# Machine-learning estimates for real and hypothetical materials (not first-principles results)

Within ML-r2SCAN+rVV10 with HSE06 band edges, the I-4 ZnGa2S4 (100)/Fm-3m MgS (100) interface is found to have a ΔEv (ZnGa2S4 relative to MgS) of -2.1 eV.
the Fm-3m Na2O (111)/R-3m BaGeF6 (01-12) interface was studied in ML-r2SCAN+rVV10 with HSE06 band edges, where its ΔEv (Na2O relative to BaGeF6) equals 5.8 eV.
the Fm-3m Xe (100)/Pmn2_1 Ag3PS4 (010) interface was studied in ML-r2SCAN+rVV10 with HSE06 band edges, where its ΔEv (Xe relative to Ag3PS4) equals -2.1 eV.
P63mc ZnO(10-10) on P4/nmm PbBrF(001) was studied in ML-r2SCAN+rVV10 with HSE06 band edges, where its ΔEv (ZnO relative to PbBrF) equals 0.5 eV.
the Cmcm KCuO2 (110)/R-3m Ge4As2Te7 (0001) interface was studied in ML-r2SCAN+rVV10 with HSE06 band edges, where its ΔEv (KCuO2 relative to Ge4As2Te7) equals -1.5 eV.
Within ML-r2SCAN+rVV10 with HSE06 band edges, the Pnma Sb2Se3 (100)/Pn-3m Cu2O (111) interface is found to have a ΔEv (Sb2Se3 relative to Cu2O) of -0.4 eV.
the I4/mmm Cs2HgO2 (101)/Fd-3m Ge (111) interface was studied in ML-r2SCAN+rVV10 with HSE06 band edges, where its ΔEv (Cs2HgO2 relative to Ge) equals -1.1 eV.
the Fm-3m NaF (100)/Cc Cu2SiSe3 (010) interface was studied in ML-r2SCAN+rVV10 with HSE06 band edges, where its ΔEv (NaF relative to Cu2SiSe3) equals -4.5 eV.
the F-43m SiC (110)/R-3c TeO3 (01-12) interface was studied in ML-r2SCAN+rVV10 with HSE06 band edges, where its ΔEv (SiC relative to TeO3) equals 1.8 eV.
Within ML-r2SCAN+rVV10 with HSE06 band edges, the Pnna GeAsSe (001)/P6_3mc AlN (11-20) interface is found to have a ΔEv (GeAsSe relative to AlN) of 0.3 eV.
Within ML-r2SCAN+rVV10 with HSE06 band edges, the R-3 ZnSnF6 (01-12)/P2_1/c SrBiO3 (10-1) interface is found to have a ΔEv (ZnSnF6 relative to SrBiO3) of -4.5 eV.
the F-43m AlP (110)/Pm-3m BaZrO3 (110) interface was studied in ML-r2SCAN+rVV10 with HSE06 band edges, where its ΔEv (AlP relative to BaZrO3) equals 2.9 eV.
Within ML-r2SCAN+rVV10 with HSE06 band edges, F-43m AlP(100) on R-3m TlBiS2(0001) is found to have a ΔEv (AlP relative to TlBiS2) of -0.3 eV.
Within ML-r2SCAN+rVV10 with HSE06 band edges, the P6_3/m Sr3GaN3 (0001)/P6_3/mmc MoS2 (0001) interface is found to have a ΔEv (Sr3GaN3 relative to MoS2) of 0.6 eV.
the P-43m Cu3VSe4 (110)/F-43m BeTe (110) interface was studied in ML-r2SCAN+rVV10 with HSE06 band edges, where its ΔEv (Cu3VSe4 relative to BeTe) equals 0.0 eV.
F-43m NbFeSb(100) on P63/mmc InGaO3(11-20) was studied in ML-r2SCAN+rVV10 with HSE06 band edges, where its ΔEv (NbFeSb relative to InGaO3) equals 2.5 eV.